ML-r2SCAN on a learned potential's paths predicts that bismuth vacancy diffusion in tetragonal Cr4Bi5 (I4/m, #87) (path: the easiest) has a migration barrier of 0.65 eV. ML-r2SCAN on a learned potential's paths predicts that rhodium vacancy diffusion in cubic Rh13Ge3 (Pm-3m, #221) (path: the easiest) has a migration barrier of 1.44 eV.